Estimates from a network trained on simulations for materials that may not exist

ML-r²SCAN+rVV10 predicts that Ag2Ba2CeSe5 (C2/m, no. 12) (remark: without LO-TO splitting) has a maximum zone-center phonon frequency (no LO-TO splitting) of 208 cm⁻¹.

ML-r²SCAN+U predicts that CaFe2O4 (Pmmn, no. 59) (remark: without LO-TO splitting) has a maximum zone-center phonon frequency (no LO-TO splitting) of 645 cm⁻¹.

ML-r²SCAN+U gives AsLaO6Ra2 (Fm-3m, no. 225) (remark: without LO-TO splitting) a maximum zone-center phonon frequency (no LO-TO splitting) of 705 cm⁻¹.

ML-r²SCAN gives BiInO2S (Pna21) (remark: without LO-TO splitting) a maximum zone-center phonon frequency (no LO-TO splitting) of 540 cm⁻¹.